Surrogate-model predictions

## Pm-3m VRh3(100) on I4/mcm W2B(001)
ML-estimated r2SCAN+rVV10 results
work of interfacial separation: 6.7 J m-2

## cubic CuBr(111)A covered by MAX-phase Ti2AlN(0001)
ML-estimated r2SCAN+rVV10 results
remark: this method failed a lab check: work of separation
work of interfacial separation: 2.5 J m-2